Estimates for ideal, clean interfaces

[ML-predicted r²SCAN+rVV10] Fm-3m Ag(110) covered by Immm Nb3B4(101): interfacial work of separation = 2.52 J/m²
[ML-predicted r²SCAN+rVV10] Cu3Au(111) on TiSi-ended Ti5Si3(0001) (Mn5Si3 structure) (remark: this method has passed no lab check, and failed one on pairs that react): interfacial work of separation = 2.84 J/m²
[ML-predicted r²SCAN+rVV10] Immm Nb3B4(101) on I4/mcm TlInSe2(100) (remark: this method failed a lab check: work of separation): interfacial work of separation = 1.85 J/m²
[ML-predicted r²SCAN+rVV10] P3221 SiO2(10-11) on Pm-3m RbAu(110): interfacial work of separation = 1.44 J/m²
[ML-predicted r²SCAN+rVV10] Pnma CaTiO3(001) covered by Pm-3m TlCl(110): interfacial work of separation = 0.82 J/m²
[ML-predicted r²SCAN+rVV10] I4/mcm Cr5B3(112) on P63/mmc Sr(10-11): interfacial work of separation = 2.48 J/m²
[ML-predicted r²SCAN+rVV10] Cmcm LaRh(001) on R-3m Ba3As2O8(01-12) (remark: this method failed a lab check: work of separation): interfacial work of separation = 1.3 J/m²
[ML-predicted r²SCAN+rVV10] Pm-3m MgAg(100) covered by Fm-3m NbN(100): interfacial work of separation = 1.31 J/m²